| Compound | Theory | Remark | Hole barrier from the first layer into the second [eV] |
|---|---|---|---|
| In0.125Ga0.875As0.0625Sb0.9375/Hg0.125Zn0.375Cd0.5Se0.5625Te0.4375 on InAs(001) | ML-HSE06 + spin-orbit coupling | this method failed a lab check | 0.9 |